Surrogate-model predictions

With ML-predicted r2SCAN+rVV10, we obtain for the CaMoO4(001)–Re(0001) interface (remark: this method failed a lab check: a work of adhesion's change between two substrates) an interface separation energy of 1.09 J/m2.
Calculations on I4/mcm Ta2Ni(101) on P21/c Ca3WO6(10-1) with ML-predicted r2SCAN+rVV10 (remark: this method failed a lab check: work of separation) yield a work of separation per unit area of 2.24 J/m2.
With ML-predicted r2SCAN+rVV10, we obtain for the WC-terminated W2C(110)–Pb(111) interface (remark: this method has passed no lab check, and failed one on pairs that react) an interface separation energy of 1.93 J/m2.
Calculations on tetragonal Ti2N(210) on an orthorhombic CrSBr(001) substrate with ML-predicted r2SCAN+rVV10 (remark: this method failed a lab check: work of separation) yield a work of separation per unit area of 0.66 J/m2.